Calculated results with some random noise added

[approximate HSE06] monoclinic HfO2, Ba replacing a Hf atom (remark: the host may rearrange around Ba_Hf(0)): transition level above valence band (0/-2) = 1.19 eV